{"compound": "Sr2MnBiN", "space_group": "P4/mmm, tetragonal", "method": "ML-DFT-r2SCAN", "elastic constant (C13) [GPa]": 24}
{"compound": "In2Ta3Te6", "space_group": "R32, rhombohedral", "method": "ML-DFT-r2SCAN", "elastic constant (C13) [GPa]": 11}
{"compound": "Ca2MnO3(AsO4)", "space_group": "Cm", "method": "ML-r2SCAN+U", "elastic constant (C13) [GPa]": 55}
{"compound": "SrPd4Zn8", "space_group": "I4/mmm", "method": "ML-DFT-r2SCAN", "elastic constant (C13) [GPa]": 70}
{"compound": "Ag5Co2F12", "space_group": "C2/m, monoclinic", "method": "ML-r2SCAN+U", "elastic constant (C13) [GPa]": 47}
{"compound": "MnPt6Au2", "space_group": "C2/m", "method": "ML-DFT-r2SCAN", "elastic constant (C13) [GPa]": 172}
{"compound": "Ca2La7Al2Ni6Au18", "space_group": "R-3m, rhombohedral", "method": "ML-DFT-r2SCAN", "elastic constant (C13) [GPa]": 73}
{"compound": "MoPd4Pt4", "space_group": "I4/mmm, tetragonal", "method": "ML-DFT-r2SCAN", "elastic constant (C13) [GPa]": 202}
{"compound": "Ti6Ca7", "space_group": "R-3m, rhombohedral", "method": "ML-DFT-r2SCAN", "elastic constant (C13) [GPa]": 18}
{"compound": "Pt2TiGe", "space_group": "Pmmn, orthorhombic", "method": "ML-DFT-r2SCAN", "elastic constant (C13) [GPa]": 150}
{"compound": "C4H10SrN2O5", "space_group": "P-1, triclinic", "method": "ML-r2SCAN+rVV10", "elastic constant (C13) [GPa]": 21}
{"compound": "Sc4As2SbS", "space_group": "P4/mmm, tetragonal", "method": "ML-DFT-r2SCAN", "elastic constant (C13) [GPa]": 47}
{"compound": "CaBe2Ga2N4", "space_group": "P-6m2", "method": "ML-DFT-r2SCAN", "elastic constant (C13) [GPa]": 75}
{"compound": "V10Co2Cu3P10O50", "space_group": "P2_1/c, monoclinic", "method": "ML-r2SCAN+U", "elastic constant (C13) [GPa]": 73}
{"compound": "ErTcB4", "space_group": "Pbam, orthorhombic", "method": "ML-DFT-r2SCAN", "elastic constant (C13) [GPa]": 112}
{"compound": "Y2MgCrSi2", "space_group": "Pnma, orthorhombic", "method": "ML-DFT-r2SCAN", "elastic constant (C13) [GPa]": 42}